Estimates, from a fitted model

For each compound: ML-estimated high-frequency permittivity; ML-estimated melting point T_m [K]; ML-estimated volume per atom [Å³]; ML-estimated formation enthalpy [eV/at.]; ML-estimated band gap [eV]
BaCu₂SiS₄ | 5.6, 1330, 20.9, -1.12, 3.2
Na₁.₈Cr₀.₉₉Ti₀.₂O₄ | 3.34, 1073, 13.78, -2.09, 2.3
Tl₀.₉₂Ag₀.₀₈I | 6.4, 654, 37.4, -0.61, 2.5
CaCu₃Zr₄O₁₂ | 5.1, 2059, 11.24, -2.86, 2.1
Te₀.₉₅O₀.₀₅ | 24.1, 669, 33.0, -0.06, 0.41
Mg₀.₉₄Zn₀.₀₆As₂ | 8.8, 1035, 24.1, -0.41, 1.5
HgGa₂S₃.₈₅O₀.₁₅ (space group Fd-3m) | 6.0, 1203, 21.6, -0.75, 2.6
Mg2Sn0.9Si0.1 | 16.2, 1058, 25.4, -0.25, 0.38
Hg₃AsIn₃Se₆ | 9.0, 863, 27.3, -0.40, 1.3
Ge₃Al₄ | 23.3, 871, 20.2, -0.08, 0.79
CaNi₃Ti₄S₁₂ (space group Im-3) | 14.3, 1367, 17.19, -1.23, 0.34
Sn3As4 | 21.6, 735, 24.5, -0.10, 0.58
Pb₀.₇₁Si₀.₂₉Te (space group Fm-3m) | 26.0, 1031, 31.6, -0.28, 0.43
Sm₄Bi₃N₃O₁₈ | 4.06, 1250, 13.90, -1.88, 3.2
BrClCoO3Sb2 | 4.54, 885, 19.53, -1.25, 2.7
SnS4Ag2Pd | 8.7, 970, 22.1, -0.33, 1.4